Estimates from a network trained on simulations for possibly hypothetical materials:

| Formula | Symmetry | Functional | Maximum plasma frequency [eV] |
|---|---|---|---|
| La₅Ag₄Cu | P4/mmm | ML-DFT-r2SCAN | 4.8 |
| ZrCoGaN | P-3m1 | ML-DFT-r2SCAN | 2.9 |
| Mg₃Mn₄Cu₂Pt₃ | P6₃/mmc | ML-DFT-r2SCAN | 3.3 |
| Ge₆AgGa₅ | Cmmm | ML-DFT-r2SCAN | 5.6 |
| LaMg₂Bi₂ | Cmcm | ML-r2SCAN+rVV10 | 5.2 |
| SrCa₃Zn₁₀Au₂ | Cmmm | ML-DFT-r2SCAN | 5.3 |
| TbIrAu3 | I4mm | ML-DFT-r2SCAN | 4.1 |
| TaV₅Cr₆ | Cmmm | ML-DFT-r2SCAN | 5.7 |
| Ho2ScMgO | P4/mmm | ML-DFT-r2SCAN | 3.5 |
| Sc4HfAg5 | P4/mmm | ML-DFT-r2SCAN | 4.9 |
| BaCo₄Pt₂ | P-3 | ML-DFT-r2SCAN | 4.0 |
| Ba2AgGa3Ni4 | P-4m2 | ML-DFT-r2SCAN | 4.3 |
| La₃VAs₃Ge₂ | P-62m | ML-DFT-r2SCAN | 2.3 |
| Y₂Cu₂Te | P-6m2 | ML-DFT-r2SCAN | 3.7 |
| Sc₂Ga | Pnma | ML-DFT-r2SCAN | 2.4 |
| Nb₂FeGe | P2₁/m | ML-DFT-r2SCAN | 2.8 |